Formula & Space group & Functional & Remark & Result \\
\hline
EuMg2OsH8 & P-3m1 & ML-r2SCAN & - & electron polaron binding 80 meV \\
Pt3Sn (111) on top of Pd2Si (10−11) & - & ML-r²SCAN+rVV10 & this method failed a lab check & work of adhesion (at most twice the metal's surface energy) 2.7 J/m² \\
Au2Zn2Bi & I4/mmm & ML-r2SCAN & - & reflectance (550 nm) 71 % \\
K5H4Cl & R-3m & ML-r2SCAN & - & Debye temperature of the mean phonon frequency 580 K \\
Nb2O5 & Cmcm & ML-r2SCAN & - & electron polaron mass 3.2 m_e \\
BeZnSe2 & I-42d & ML-r²SCAN+rVV10 & - & vibrational free energy (600 K) -116 meV/atom \\
La3Bi2Co & P-6m2 & ML-r2SCAN & - & resistivity times mean free path 81 ×10⁻¹⁶ Ω m² \\
RhIr3ZnB3 & Pmmm & ML-r2SCAN & - & colour CIELAB (L*) 73 \\